formula	symmetry	method	remark	FM stabilisation energy against the most favourable competing order [meV per magnetic atom]
Ta19Nb3Co18Pt2	R-3m	ML-r²SCAN	-	-9
Ta9TiMn6Cr3W	Cmmm	ML-r²SCAN	-	0
Nb4RuGe3	I4/mcm	ML-r²SCAN	-	-1
Fe5Pd3	Cmmm	ML-r²SCAN	-	60
NaGa3Ir7	Pmn21	ML-r²SCAN+U	-	-1
Fe14Ni5Ge10	Amm2	ML-r²SCAN	-	0
Cu2Si2SO	P1	ML-r²SCAN	-	-2
K2CoS2	Ibam	ML-r²SCAN+rVV10	-	-108
InRuO4	Pnc2	ML-r²SCAN	-	-132
Sr3IrO5	I4/mcm	ML-r²SCAN	-	-2
MgMnNi3O8	R-3	ML-HSE	-	-3
Eu2Mo3I7Br3	P21/c	ML-r²SCAN	-	-2
IrVO4	Cmmm	ML-r²SCAN	-	3
MnSeO5	P21/c	ML-r²SCAN+U	-	-14
Rb3CeI3Br3	R3	ML-r²SCAN+rVV10	-	0
CaMn3Ta4O12	C2/m	ML-r²SCAN+U	-	-10
CaMnNiPtSe4	P1	ML-r²SCAN+rVV10	-	-50
Ba6RuO8	I4/mmm	ML-r²SCAN	-	-1
TaFe2C2P	P63/mmc	ML-r²SCAN	-	-33
Er2Mo4Mn3Ga6	R-3m	ML-r²SCAN	4f moments left out	-101
Na3Mn2TaO6	C2/m	ML-r²SCAN	-	-22
BaSr2Gd12Fe12O39	C2	ML-r²SCAN	-	-200
manganese antimonide	Cmcm	ML-r²SCAN+rVV10	-	26
YRuO4	P2/c	ML-r²SCAN	-	-98